Estimated by a model fitted to DFT

| compound | space group | case | functional | remark | result |
|---|---|---|---|---|---|
| monoclinic hafnium oxide | #14 | N_i-N_i | ML-hybrid DFT (HSE06) | shallow levels aren't counted | transition level above valence band (-4/-6) 4.27 eV |
| 4H-silicon carbide | #186 | As_Si-S_C | ML-predicted hybrid DFT (HSE06) | - | binding energy (positive if they attract) (Fermi level at mid-gap) -1.16 eV |
| HfZrO4 | Pc | La on Zr's site next to Na on Hf's site, an ordered alloy | estimated hybrid DFT (HSE06) | shallow levels aren't counted | transition level above valence band (+1/0) 0.61 eV |
| monoclinic ZrO2 | P21/c | Li on Zr's site next to Sr on Zr's site | ML-estimated hybrid DFT (HSE06) | - | binding energy (positive if they attract) (Fermi level at the conduction band's bottom) -0.73 eV |
| corundum alumina | - | migration of the As_O–Vac_O pair, q=+1 | ML-estimated DFT (r2SCAN) | - | migration barrier 3.07 eV |